Machine-learning estimates, not calculations

[ML-estimated r2SCAN+rVV10] Cmcm TiSi₂(010) covered by Fm3̄m HfB₁₂(110): work of separation = 4.25 J/m²
[ML-estimated r2SCAN+rVV10] R3̄m RbHoO₂(101̄4) covered by P3̄m1 Nd₂O₂S(0001): work of separation = 0.94 J/m²
[ML-estimated r2SCAN+rVV10] Fm3̄m PbTe(111) covered by P6₃mc ZnS(0001)A [4H polytype]: work of separation = 0.37 J/m²
[ML-estimated r2SCAN+rVV10] I4/mcm CuAl2(101) on P63/mmc MnAs(10-10): work of separation = 1.64 J/m²
[ML-estimated r2SCAN+rVV10] Pn3̄m SiC₂N₄(110) covered by Pm3̄m ZrRh₃(110) (remark: this method failed a lab check: work of separation): work of separation = 1.72 J/m²
[ML-estimated r2SCAN+rVV10] P6/mmm LaZn5(11-21) on Pm-3m Ni3Si(110): work of separation = 3.6 J/m²
[ML-estimated r2SCAN+rVV10] Fd3̄m Lu₂Sn₂O₇(110) covered by Fm3̄m Yb(110) (remark: this method failed a lab check: work of separation): work of separation = 3.49 J/m²
[ML-estimated r2SCAN+rVV10] Fm3̄m Ir(110) covered by P6₃/mmc Ru(0001): work of separation = 5.21 J/m²